Learned estimates of DFT results for possibly hypothetical materials (not calculations):

compound  space group  system  functional  result
Ge1 N1 Sc2  P63/mmc, No. 194  (10-12) facet  ML-r2SCAN  work function φ 3.1 eV
amorphous Si67Mg29Y4 oxynitride with 6% N  -  -  an ML model of a learned potential  ρ_mass 2.6 g/cc
Ga2 O5 Ru1  C2/m, No. 12  (201) facet, from the bulk band edges  ML-HSE06  ionization potential (IP) 7.2 eV
Co2 Ga1 Rh1  P4/mmm, No. 123  -  ML-PBEsol  electron-phonon resistivity at 300 K 12 μΩ·cm